# Learned estimates of DFT results (not calculations)

With ML-r2SCAN+rVV10, we obtain for a-Ag₅₉Ga₃₁Ge₁₀ (remark: a learned potential made the glass) a Young's modulus of elasticity of 59 GPa.